Predictions of a model fitted to DFT for known or invented materials:

trigonal germanium dioxide (10-11)/hexagonal beryllium oxide (11-20) interface | ML-r2SCAN+rVV10 with HSE06 band edges | barrier height for holes going from the film to the substrate -0.2 eV
F-43m GaAs(110) on R-3c GaF3(11-20) | ML-r2SCAN+rVV10 with HSE06 band edges | barrier height for holes going from the film to the substrate 6.1 eV
cubic potassium chloride (100)/trigonal praseodymium oxyselenide (01-11) interface | ML-r2SCAN+rVV10 with HSE06 band edges (remark: 4f levels left out) | barrier height for holes going from the film to the substrate -2.9 eV
cubic copper(I) bromide (110)/orthorhombic Na₃AgO₂(110) interface | ML-r2SCAN+rVV10 with HSE06 band edges | barrier height for holes going from the film to the substrate -0.4 eV
tetragonal BST50(110) [perovskite (100)]/cubic SiC₂N₄(100) interface | ML-r2SCAN+rVV10 with HSE06 band edges | barrier height for holes going from the film to the substrate -0.4 eV
trigonal CaCd₂As₂(0001)/monoclinic yttrium niobate (22-1) interface, fit 2 | ML-r2SCAN+rVV10 with HSE06 band edges | barrier height for holes going from the film to the substrate 4.0 eV
C2/c Bi2Se3O10(110) on P-4m2 CdZnTe2(001) [zincblende (100)] | ML-r2SCAN+rVV10 with HSE06 band edges | barrier height for holes going from the film to the substrate -3.3 eV
P42/mnm SnO2(100) on I-42d CuGaS2(103), fit 4 | ML-r2SCAN+rVV10 with HSE06 band edges | barrier height for holes going from the film to the substrate -2.6 eV
P42/nmc HfO2(100) on R-3m Bi2Te3(0001) | ML-r2SCAN+rVV10 with HSE06 band edges | barrier height for holes going from the film to the substrate -1.7 eV
orthorhombic zinc silicon nitride (010)/hexagonal aluminum nitride (11-20) interface | ML-r2SCAN+rVV10 with HSE06 band edges | barrier height for holes going from the film to the substrate 0.3 eV
tetragonal strontium molybdate (112)/hexagonal barium nickelate (11-20) interface | ML-r2SCAN+rVV10 with HSE06 band edges | barrier height for holes going from the film to the substrate -0.5 eV
cubic zinc selenide (100)/cubic lead sulfide (100) interface, fit 3 | ML-r2SCAN+rVV10 with HSE06 band edges | barrier height for holes going from the film to the substrate -0.5 eV
rhombohedral zinc carbonate (10-14)/orthorhombic SrSi₆N₈(100) interface | ML-r2SCAN+rVV10 with HSE06 band edges | barrier height for holes going from the film to the substrate -1.5 eV
R-3c MgCO3(10-14) on Pm-3m BaSnO3(100) | ML-r2SCAN+rVV10 with HSE06 band edges | barrier height for holes going from the film to the substrate -1.1 eV
rhombohedral bismuth telluride (0001)/cubic germanium(100) interface | ML-r2SCAN+rVV10 with HSE06 band edges | barrier height for holes going from the film to the substrate -0.8 eV
R-3m KYS2(0001) on F-43m CuBr(110) | ML-r2SCAN+rVV10 with HSE06 band edges | barrier height for holes going from the film to the substrate 1.6 eV